Pb (111)/scheelite-type CaMoO<sub>4</sub> (112) was studied in ML-r²SCAN+rVV10 with HSE06 band edges, where its φ<sub>Bn</sub> equals 0.6 eV.
Ni (111)/B-type pentoxide-type Nb<sub>2</sub>O<sub>5</sub> (100) was studied in ML-r²SCAN+rVV10 with HSE06 band edges, where its φ<sub>Bn</sub> equals 0.5 eV.